Surrogate-model predictions

formula	case	theory	remark	result
theta-Al2O3	Te_O-Ti_Al pair	surrogate HSE06	shallow levels aren't counted	transition level below conduction band (0/-1) 1.1 eV
Al1 N1	complex formed by an Al vacancy and a vanadium interstitial defect	ML-predicted HSE06	-	binding energy (positive if they attract) (between neutral defects) 8.2 eV